Predictions of a model fitted to DFT (not first-principles results)

ML-HSE06 hybrid DFT gives GaSBr (space group Pmmn) an estimated band gap of 2.50 eV.
ML-HSE06 hybrid DFT predicts that MnScInSe3 (space group P2_1/m) has an estimated band gap of 1.58 eV.
ML-HSE06 hybrid DFT gives Zn6Ir10Au9 (space group Cmme) an estimated band gap of 0.00 eV.
ML-HSE06 hybrid DFT predicts that LiHgTeI (space group R3m) has an estimated band gap of 1.51 eV.
ML-G0W0 with spin-orbit coupling predicts that BiSeS5 (space group P1) has an estimated band gap of 2.02 eV.
ML-HSE06 hybrid DFT predicts that Sr2HfF8 (space group Pnma) has an estimated band gap of 9.32 eV.
ML-HSE06 hybrid DFT predicts that Co2PdRhO6 (space group R3) has an estimated band gap of 1.31 eV.
ML-G0W0 with spin-orbit coupling gives La3ScBi2Se9 (space group P21/m) an estimated band gap of 1.53 eV.
ML-HSE06 hybrid DFT predicts that Sc30Si3Sn2Ge10S15 (space group P-62m) has an estimated band gap of 0.00 eV.
ML-HSE06 hybrid DFT predicts that SbAl3O6 (space group R3) has an estimated band gap of 4.52 eV.
ML-HSE06 hybrid DFT gives MgTiO(BO3) (space group P2_1/c) an estimated band gap of 2.79 eV.
ML-GW (G0W0@r²SCAN) predicts that AlO(OH) (space group I4/m) has an estimated band gap of 8.69 eV.
ML-HSE06 hybrid DFT predicts that Li3B5O8(OH)2 (space group P4_12_12) has an estimated band gap of 7.82 eV.
ML-HSE06 hybrid DFT predicts that CsNi2PdO6 (space group P1) has an estimated band gap of 2.05 eV.
ML-HSE06 hybrid DFT gives La2SF4 (space group P4_2/mnm) an estimated band gap of 4.95 eV.
ML-DD-r²SCANH with spin-orbit coupling gives RbIrPbH6 (space group Pm) an estimated band gap of 3.01 eV.
ML-HSE06 hybrid DFT predicts that RbNi2CoO6 (space group C2/m) has an estimated band gap of 2.96 eV.
ML-HSE06 hybrid DFT gives ZrMnSnHgO8 (space group Pnma) an estimated band gap of 2.02 eV.
ML-GW (G0W0@r²SCAN) gives CuZn10GaS12 (space group Cm) an estimated band gap of 1.92 eV.
ML-HSE06 hybrid DFT gives RhSn12Pb3O31F (space group Fmm2) an estimated band gap of 0.98 eV.
ML-HSE06 hybrid DFT gives Y2Mg4As3P (space group P-4m2) an estimated band gap of 0.00 eV.
ML-evGW0 gives TeO3 (space group P4/nmm) an estimated band gap of 3.00 eV.
ML-HSE06 hybrid DFT predicts that Cs3Rb2Al5Se10 (space group C2/m) has an estimated band gap of 3.63 eV.
ML-HSE06 hybrid DFT gives Fr2Rb7Ti7Se16 (space group P21) an estimated band gap of 1.66 eV.